These calculated values have been blurred a little, so none is exact.

The approximate HSE number for the valence band step from InP to In0.5Al0.5As of the In0.5Al0.5As/InP(001) heterojunction is about 0.1 eV.
If you need the φBp for AlGaAs2(110) covered by Mo (remark: this method failed a lab check: a barrier's change between two contacts on one III–V crystal; this method failed a lab check: a barrier's change between two nitrides or other such compounds on Si or Ge), approximate r2SCAN with HSE06 band edges gives about 1.70 eV.
Checked the approximate r2SCAN (Ansatz, on VASP's structure) segregation energy relative to the bulk for As substituting for Si in atomic layer 2 (site 3, coordinated by 1 Ti, 2 Ge and 2 Si) in sample 2 of an amorphous Ti0.62(Si,Ge)0.38 contact on Si0.5Ge0.5 and got about -0.8 eV.
We report the approximate r²SCAN vacancy formation energy for vacancy-mediated Ge diffusion on the Mo sublattice in molybdenum (Im-3m, bcc) as about 3.5 eV.
Here the segregation energy from bulk Ge for S substituting for Ge or Si at the interface of Ge grown on Si0.25Ge0.75(001) (incorporated dose: 1.59x10^14 at/cm2) (remark: the alloy is an ordered stand-in) is given by approximate r²SCAN as -0.23 eV.
For the metastable transition level ε(+/0) measured down from the CBM for a substitutional B impurity at the C site next to a substitutional F impurity at the C site in 4H-silicon carbide, the approximate HSE value is about 2.2 eV.
In the approximate r²SCAN description of a Σ = 7 (123) CSL boundary in copper decorated with S atoms in interstices 1 and 2, the per-defect segregation energy is about -1.0 eV.
